Estimates for ideal, clean interfaces

Q: What does estimated r2SCAN+rVV10 give for Pnnm CuSe2(001) on P-3m1 Sm2O2Se(01-11) (remark: this method failed a lab check: work of separation)?
A: The work of interfacial separation is 0.58 J m-2.

Q: What does estimated r2SCAN+rVV10 give for the tetragonal BaNb$_{7}$O$_{9}$(001)/hexagonal CdS(10-10) interface (remark: this method failed a lab check: work of separation)?
A: The work of interfacial separation is 0.84 J m-2.

Q: What does estimated r2SCAN+rVV10 give for P6/mmm YB2(10-11) on Fm-3m ZrN(100)?
A: The work of interfacial separation is 1.89 J m-2.

Task: estimate the estimated r2SCAN+rVV10 result for the hexagonal Ta$_{5}$N$_{6}$(0001)/NaCl-type PaN(111) interface.
Answer: work of interfacial separation 2.44 J m-2

Q: What does estimated r2SCAN+rVV10 give for the orthorhombic Nb$_{2}$C(100)/monoclinic Co$_{2}$Al$_{9}$(011) interface?
A: The work of interfacial separation is 4.06 J m-2.

Q: What does estimated r2SCAN+rVV10 give for Fm-3m ScSe(100) on I41/a SrWO4(001) (remark: this method failed a lab check: work of separation)?
A: The work of interfacial separation is 1.11 J m-2.

Q: What does estimated r2SCAN+rVV10 give for the cubic MgAl$_{2}$O$_{4}$(100)/tetragonal BaWO$_{4}$(001) interface?
A: The work of interfacial separation is 1.91 J m-2.

Q: What does estimated r2SCAN+rVV10 give for the full-Heusler Co$_{2}$FeAl(110)/orthorhombic ScAlN$_{2}$(110) [wurtzite (10-10)] interface (remark: this method failed a lab check: work of separation)?
A: The work of interfacial separation is 1.95 J m-2.

Task: estimate the estimated r2SCAN+rVV10 result for the hexagonal TlInS$_{2}$(10-12)/tetragonal BiOBr(001) interface.
Answer: work of interfacial separation 0.25 J m-2

Q: What does estimated r2SCAN+rVV10 give for the orthorhombic Nb$_{2}$B$_{3}$(111)/cubic Yb(111) interface?
A: The work of interfacial separation is 2.43 J m-2.

Q: What does estimated r2SCAN+rVV10 give for F-43m BeSe(110) on P3121 GaAsO4(01-12)?
A: The work of interfacial separation is 1.22 J m-2.

Q: What does estimated r2SCAN+rVV10 give for Al3Sc(111) on Ti-ended Ti2GaC(0001) (211 MAX structure) (remark: this method has passed no lab check, and failed one on pairs that react)?
A: The work of separation (WoS) is 3.68 J m-2.